Output of a DFT surrogate for known or invented materials

Task: estimate the ML-r2SCAN result for a v_O⁰ center in tetragonal Ba2NiScPO3 [P4/nmm, tetragonal] (O-rich growth conditions).
Answer: energy of formation 6.01 eV

Task: estimate the ML-r2SCAN result for Mo2C on GaAs(110).
Answer: interfacial energy γ 1.69 J m-2